Surrogate-model predictions

Formula & Case & Theory & Remark & Result \\
\hline
m-HfO2 & Ca on Hf's site next to interstitial N & estimated HSE06 & shallow levels aren't counted & thermodynamic +1/0 level above the valence band 1.61 eV \\
diamond & interstitial H next to interstitial Ni & ML-HSE06 & shallow levels aren't counted & position of the +1/0 level above the VBM 2.03 eV \\